Surrogate-model predictions

| crystal | space group | case | theory | remark | ε(-1/-3) measured down from the conduction band edge [eV] |
|---|---|---|---|---|---|
| monoclinic HfO2 | P21/c | C_Hf-P_O pair | ML-HSE06 | shallow levels aren't counted | 1.03 |